Estimates, from a fitted model

# ML-estimated elastic constant C11 [GPa]; ML-estimated Debye temperature [K]
CoSb2W3O13 is 150, 322
MnCl4 is 27, 188
CeMo3Pt6 is 340, 288
I4/mmm TmMn4Al8 is 230, 490
FeF0.4Cl1.6 is 70, 245
Cs6LaNi3Cl15 is 30, 166
MnAl3Co2Pd2 is 200, 373
KNaCl2 is 45, 268
CeGa12Co4 is 200, 359
CsLiSeO4 is 45, 241
Sm0.8Lu0.2 is 63, 162
In0.2503Ga0.6767Te is 44, 176
Pt0.97Te0.03 is 320, 219
Re0.46Mo0.54 is 470, 377
RbMnCl3 is 44, 216
Cd2Co2Te3Se is 70, 180
InFeS0.09O2.91 is 250, 439
InCo3 is 200, 286
BaPd6 is 160, 260
Al3In4P7 is 120, 366
HoCo2B2Br is 240, 376
V0.93Cr0.07 is 250, 403
Bi0.79Sb0.21 is 70, 129
Dy2Al4Sn2Ge is 120, 288
CeTiAg3 is 110, 196
BaSiN2O8 is 90, 403
Ho2Al4CoGe2 is 170, 359
Cs2YbFeF7 is 80, 244
Dy3Mn3Al2Si is 140, 328
Ta0.91W0.09 is 290, 266
AgSb is 90, 164
V2NiAl is 230, 464